At the ML-r²SCAN+rVV10 with HSE06 band edges level, monolayer ZrS2 on Cu(100) (remark: this method failed a lab check) shows an electron barrier height of 0.4 eV.
At the ML-r²SCAN+rVV10 with HSE06 band edges level, the 1L WSi2N4/TiN(100) interface (remark: this method failed a lab check) shows an electron barrier height of 0.1 eV.
According to ML-r²SCAN+rVV10 with HSE06 band edges, monolayer arsenene on Ru(10-11) (remark: this method failed a lab check) has an electron barrier height of 0.9 eV.
According to ML-r²SCAN+rVV10 with HSE06 band edges, the 1L SnSe2/Ru(0001) interface (remark: this method failed a lab check) has an electron barrier height of 0.3 eV.